Estimates for ideal, clean interfaces

crystal  method  remark  W_sep [J/m²]
P63/mmc LiO(10-10) on R-3m Sb2Te2Se(0001)  ML-predicted r2SCAN+rVV10  -  0.24
Na(110) on W2C(101) (ζ-Fe2N structure)  ML-predicted r2SCAN+rVV10  this method has passed no lab check, and failed one on pairs that react  1.42
α-W(110)/monoclinic ZrS3(001)  ML-predicted r2SCAN+rVV10  this method failed a lab check: work of separation  2.34
P63/mmc VP(10-10) on I4/mmm Ba2PbO4(001)  ML-predicted r2SCAN+rVV10  this method failed a lab check: work of separation  1.09
P6422 TaSi2(10-11) on P-6m2 ZrTe(11-20)  ML-predicted r2SCAN+rVV10  -  2.06
R-3m SnSb2Te4(0001) on Fm-3m MgS(100)  ML-predicted r2SCAN+rVV10  -  0.3
tetragonal RbAlF4(001)/tetragonal BaSe3(001)  ML-predicted r2SCAN+rVV10  -  0.15
chalcopyrite CaGeN2(110)/hexagonal MgTe(10-10)  ML-predicted r2SCAN+rVV10  -  0.68